According to ML-r2SCAN+rVV10, tetragonal Sr₂ZnN₂(001) on monoclinic Ga₂O₃(100) (remark: this method failed a lab check) has a work of separation of 1.12 J/m^2. According to ML-GW (G₀W₀@HSE06), Rb2BaMo2O8 (space group R-3m) has a predicted electronic band gap of 7.64 eV. At the ML-DFT-r2SCAN level, La₃InGe₃Ir₄ (space group No. 147) shows a plasma frequency ω_p of 2.62 eV. According to ML-DFT-r2SCAN, K₃NpF₈ (space group No. 139) has a bulk modulus B_0 of 36.7 GPa.